ML-r2SCAN meta-GGA predicts that the (010) surface plane of Zn2(O2)F4 [Cm] (from the bulk band edges) has an ionization potential of 7.40 eV. ML-r²SCAN+rVV10 predicts that the (210) surface plane of MgZn4S5 [I-4] (from the bulk band edges) has an ionization potential of 6.43 eV. ML-r2SCAN meta-GGA gives the (011) surface plane of NaLiBrNO6 [P1] (from the bulk band edges) an ionization potential of 7.24 eV. ML-HSE06 hybrid DFT predicts that the (001) surface plane of PbAl2I2Br6 [C2/m] (from the bulk band edges) has an ionization potential of 7.29 eV. ML-HSE06 hybrid DFT predicts that the (110) surface plane of Mg2HfSnO6 [Fm-3m] (from the bulk band edges) has an ionization potential of 7.82 eV. ML-r2SCAN meta-GGA predicts that the (110) surface plane of Ba2Ti3O8 [C2/m] (from the bulk band edges) has an ionization potential of 5.08 eV. ML-r²SCAN+U predicts that the (001) surface of RbBaUO4 [I4mm] (from the bulk band edges) has an ionization potential of 2.51 eV. ML-HSE06 hybrid DFT predicts that the (211) surface plane of spinel HgCr2O4 (from the bulk band edges) has an ionization potential of 6.25 eV.